Crystal & Symmetry & System & Theory & Remark & Result \\
\hline
SiSbSe glass (atomic ratio Si:Sb:Se = 15:23:62) & - & - & ML-r²SCAN+D3 & a learned potential made the glass & formation energy per atom -0.28 eV per atom \\
Sn(100) on PbF2(111) (fluorite structure) & - & - & ML-r²SCAN+rVV10 & this method failed a lab check & W_sep 0.38 J/m^2 \\
interface of In0.625Al0.1875Ga0.1875P with AlP0.75Sb0.25, pseudomorphic on GaAs(001) & - & - & ML-HSE06 with spin–orbit coupling & this method failed a lab check & Ec(AlP0.75Sb0.25) - Ec(In0.625Al0.1875Ga0.1875P) -0.28 eV \\
Ca6NiSb2 & P-62m, hexagonal & (0001) surface & ML-r²SCAN & - & work function 2.52 eV \\